compound	space group	functional	remark	result
(1 1 0)-oriented Y2Cu2Sn surface	P4/mbm	an ML model of the study of adsorption in HSE06+D4 (starting from r²SCAN's structures)	-	adsorption energy of O by HSE06+D4 -2.53 eV
BaCu3Ge	Cmcm	ML-r²SCAN+rVV10	-	bulk modulus 67 GPa
a-TiO2-ZrO2-Ta2O5 (34 mol% ZrO2 and 3.1 mol% Ta2O5, balance TiO2)	-	ML-r²SCAN+rVV10	a learned potential made the glass	Young's modulus 127 GPa
ScAlSe3	R3m	ML-rev-vdW-DF2	-	energy of formation -1.30 eV per atom